Estimates, from a fitted model

compound | ML-estimated enthalpy of formation ΔH_f [eV/atom]
Sc8I23, -1.40
AgGeF5, -2.22
Ba3V2Te5O21, -1.97
NdSCl, -2.54
CaMgF4, -4.07
Lu4KCd, -0.14
Zr3Ga3N7, -1.21
Si6O, -0.42
AsWO5, -1.83
Mo3N2, -0.37
Mo1.6Pt0.4, -0.09
BaO4, -1.25
Br2O5, 0.03
RbBr5 (space group Pbcm), -0.73
GeFeAg2S4, -0.42
Cs3InCl6, -2.00
ZrCu2O2, -1.87
AsCrO4, -1.83
H2Se, -0.06
K2H2SO5, -1.77
BaLiN, -0.57
ZrVF9, -3.25
K3La2Fe3F18, -3.26
K3Tb2Br9, -2.13
Ge0.98N0.02, 0.01
IrBi3, -0.13
TbPtSn0.1In0.9, -1.01
CsGaH4 (space group Cmcm), -0.24
TbLaSe3, -2.18
Zr2C, -0.82
Eu5Ge3 (space group P4/ncc), -0.80
Zr2Al3Fe3, -0.42